Estimates for ideal, clean interfaces

formula	theory	remark	result
P63/mmc Ta3AlC2(0001) on Fm-3m CeO2(110)	ML-estimated r2SCAN+rVV10	this method failed a lab check: work of separation	work of separation per unit area 2.88 J m⁻²
Co2MnGa(100) grown on SrTiO3(110)	ML-estimated r2SCAN+rVV10	this method failed a lab check: work of separation	work of separation per unit area 1.79 J m⁻²
Li(110) grown on Ta3Al2C(110)	ML-estimated r2SCAN+rVV10	-	work of separation per unit area 2.34 J m⁻²
Nb4AlC3(0001) grown on Nb3Pt(111)	ML-estimated r2SCAN+rVV10	-	work of separation per unit area 4.13 J m⁻²
Pd4S(110) grown on LaCuO3(01-12)	ML-estimated r2SCAN+rVV10	-	work of separation per unit area 2.62 J m⁻²
Ru2B3(10-11) grown on HfH2(101)	ML-estimated r2SCAN+rVV10	-	work of separation per unit area 3.66 J m⁻²
Bi(0001)/C(111) (diamond structure) interface	ML-estimated r2SCAN+rVV10	this method failed its lab check	interface separation energy 0.39 J m⁻²
R-3m RbNdO2(0001) on P63mc ZnS(10-10)	ML-estimated r2SCAN+rVV10	-	work of separation per unit area 0.45 J m⁻²
TmAu(111) grown on YPd3(111)	ML-estimated r2SCAN+rVV10	-	work of separation per unit area 2.77 J m⁻²
RuP2(010) grown on SeO2(100)	ML-estimated r2SCAN+rVV10	-	work of separation per unit area 0.63 J m⁻²
P63/mmc Ti(0001) on Pnma Sn2S3(101)	ML-estimated r2SCAN+rVV10	this method failed a lab check: work of separation	work of separation per unit area 2.5 J m⁻²
Be(0001) on Mg-ended KMgF3(001) (cubic perovskite structure)	ML-estimated r2SCAN+rVV10	this method failed a lab check: a work of adhesion's change between two substrates	interface separation energy 0.37 J m⁻²
LaMg(110) grown on CoAl2O4(111)	ML-estimated r2SCAN+rVV10	this method failed a lab check: work of separation	work of separation per unit area 2.26 J m⁻²
Rb2S(111) grown on RbF(100)	ML-estimated r2SCAN+rVV10	-	work of separation per unit area 0.19 J m⁻²
Li2Te(110) grown on Ca4P2O(001)	ML-estimated r2SCAN+rVV10	-	work of separation per unit area 0.72 J m⁻²
Au(111) grown on Li3PO4(100)	ML-estimated r2SCAN+rVV10	this method failed a lab check: work of separation	work of separation per unit area 0.56 J m⁻²
BiFeO3(11-20) grown on AlSb(110)	ML-estimated r2SCAN+rVV10	-	work of separation per unit area 1.73 J m⁻²
Pt(111)/Sr-terminated SrMoO3(001) (cubic perovskite type) interface	ML-estimated r2SCAN+rVV10	this method has passed no lab check, and failed one on pairs that react	interface separation energy 1.99 J m⁻²
Ag(100) grown on YB2(11-20)	ML-estimated r2SCAN+rVV10	-	work of separation per unit area 2 J m⁻²
ZrTe3(001) grown on Sn(101)	ML-estimated r2SCAN+rVV10	-	work of separation per unit area 0.59 J m⁻²
SrSb2O6(11-20) grown on hexagonal GaN(10-10)	ML-estimated r2SCAN+rVV10	-	work of separation per unit area 2.18 J m⁻²
Im-3m K(100) on P63/mmc Zr2InN(0001)	ML-estimated r2SCAN+rVV10	-	work of separation per unit area 1.06 J m⁻²
TaN(11-20) (P-62m) grown on InAs(110)	ML-estimated r2SCAN+rVV10	this method failed a lab check: work of separation	work of separation per unit area 0.73 J m⁻²
PrHg(110) grown on Te(10-10)	ML-estimated r2SCAN+rVV10	this method failed a lab check: work of separation	work of separation per unit area 1.74 J m⁻²
Hf(10-11) grown on BaSiO3(001)	ML-estimated r2SCAN+rVV10	this method failed a lab check: work of separation	work of separation per unit area 1.47 J m⁻²
Pmmn Cu3Ge(100) on Pnma PdSi(011)	ML-estimated r2SCAN+rVV10	-	work of separation per unit area 2.18 J m⁻²
KLaTe2(0001) grown on Rb2Se(111)	ML-estimated r2SCAN+rVV10	-	work of separation per unit area 0.37 J m⁻²
WP2(010) grown on TiSi2(010) (Cmcm)	ML-estimated r2SCAN+rVV10	-	work of separation per unit area 2.34 J m⁻²
P42/mnm RuO2(110) on Fm-3m Mg2Si(110)	ML-estimated r2SCAN+rVV10	this method failed a lab check: work of separation	work of separation per unit area 2.94 J m⁻²
YPt3(111) grown on Ga2AsP(100) [zincblende (110)]	ML-estimated r2SCAN+rVV10	this method failed a lab check: work of separation	work of separation per unit area 1.98 J m⁻²
I4/mmm PbF4(001) on R-3 Ba2BiSbO6(01-12)	ML-estimated r2SCAN+rVV10	-	work of separation per unit area 0.89 J m⁻²
Re(0001)/Ta-terminated Ta2N(10−11) (ε-Fe2N type) interface	ML-estimated r2SCAN+rVV10	this method has passed no lab check, and failed one on pairs that react	interface separation energy 4.98 J m⁻²